Properties predicted by machine learning for possibly hypothetical materials.

Formula & Method & Remark & Result \\
\hline
Ru₇B₃ (0001)/Cu₂ZnSnS₄ (100) & ML-r2SCAN+rVV10 & this method failed a lab check & work of separation 2.8 J/m² \\
Rh(111) on Zr-ended CaZrO3(010) (orthorhombic perovskite structure) & ML-r2SCAN+rVV10 with HSE06 band edges & - & electron barrier 2.7 eV \\